At the ML-r2SCAN meta-GGA level, Sr2RhSe4 (C2/m) shows a bulk modulus B0 of 47 GPa.

According to ML-r2SCAN meta-GGA, the Ca-Ru-Al compound Ca3RuAl (Pm-3m, cubic) has a bulk modulus B0 of 40 GPa.